Compound	Space group	System	Theory	Remark	Result
bcc hafnium	-	dilute Pt dopant	ML-r2SCAN meta-GGA	-	heat of solution from its element -1.52 eV
Sr3Cr2MoO9	P6_3/mmc	-	ML-r2SCAN, quasi-harmonic to first order	-	mean linear thermal expansion at 300 K by r2SCAN 9.1 10⁻⁶/K
glassy Al34.8Zr8.7O30.5N26	-	-	ML-r2SCAN with HSE06's shift	a learned potential made the glass; this method failed a lab check	estimated Tauc gap 3.86 eV
glassy La19.7Zr7.2Nb6.8Bi2.2O64.2	-	-	ML-r2SCAN+rVV10	a learned potential made the glass	Young's modulus 87 GPa
ScTi12Cd3	R-3m	-	ML-DFT (PBEsol)	-	resistivity at 300 K 152 μΩ cm
HoPtAs	P6_3/mmc	-	ML-r2SCAN meta-GGA	-	formation energy -1.38 eV/atom
(112)-oriented La2AuScTe5 surface	Fmm2	from the bulk band edges	ML-r2SCAN+rVV10	-	ionization potential 4.69 eV
crystalline Hf3Ru/ZrO2 interface, interfacial oxygen 7 nm⁻²	-	-	ML-r2SCAN meta-GGA	a learned potential made the glass; this method failed a lab check	effective work function 3.51 eV
amorphous Sb36Ga7Se57	-	-	ML-r2SCAN+D3	a learned potential made the glass	formation energy -0.25 eV/atom
glassy La30.8Y7.6Al1.6O60	-	-	ML-r2SCAN+rVV10	a learned potential made the glass	density 5.93 g/cm³
β-Al0.25In0.5Ga1.25O3–β-In0.5Al0.5GaO3 heterointerface on a (010) β-Al0.25In0.25Ga1.5O3 substrate	-	-	an ML model of a dielectric-dependent hybrid with spin–orbit coupling	this method failed a lab check	hole barrier from the first layer into the second -0.06 eV
ScGa2/GaN(0001) interface	-	-	ML-r2SCAN with HSE06 band edges	this method failed a lab check	electron barrier 0.72 eV
interface between Ru(0001) and TaN-terminated Ta2N(10−11)	-	-	ML-r2SCAN+rVV10	this method failed a lab check	work of separation 3.71 J/m²
perovskite ScRhO3	-	-	ML-HSE06 hybrid DFT	-	electronic permittivity 6.53
(111)-oriented Ca7LuAg8 surface	Pm-3m	-	ML-r2SCAN meta-GGA	-	surface energy 0.74 J/m2
(013)-oriented Y2Sc3Si4 surface	Pnma	-	ML-r2SCAN meta-GGA	-	work function 3.45 eV
Al6NbMnTe8	Fddd	niobium on the aluminum site (NbAl)	ML-HSE06 hybrid DFT	further charges may be stable	transition level above valence band (0/-1) 0.97 eV
CaZnS2	P-4m2	at 300 K	ML-r2SCAN meta-GGA	-	isotopically pure lattice thermal conductivity 5.5 W/(m K)
melt-quenched amorphous InLaGeAs (atomic ratio In:La:Ge:As = 70:10:5:15)	-	-	ML-r2SCAN with HSE06's shift	a learned potential made the glass; this method failed a lab check	estimated Tauc gap 0.95 eV
MgV4O10	Pmm2	-	ML-r2SCAN+U	-	electron effective mass 4.9 m_e
(10-11)-oriented Mg4Ni3Au surface	R-3m	-	ML-r2SCAN meta-GGA	-	surface energy 1.36 J/m2
AuGa on amorphous HfO2	-	-	ML-r2SCAN meta-GGA	a learned potential made the glass	unrelaxed work of separation 1.02 J/m²
CuInSiTe4	I-4	tellurium vacancy (VTe)	ML-r2SCAN+rVV10 with HSE06 band edges	further charges may be stable	transition level above valence band (0/-1) 1.13 eV
CsRbBi2	P212121	O on Bi's site	ML-r2SCAN with HSE06 band edges	further charges may be stable	transition level above valence band (+1/0) 0.32 eV